Sc19.6Mg14.3Si3.7Ta3.3O59.2 glass; an ML model of a learned potential; mass density ρm: 4.0 g/cm^3